Within ML-r2SCAN+U, ScAl2MoO6 [C2/c] (at 300 K) is found to have a frequency below which heat is carried (50%) of 80.5 cm-1.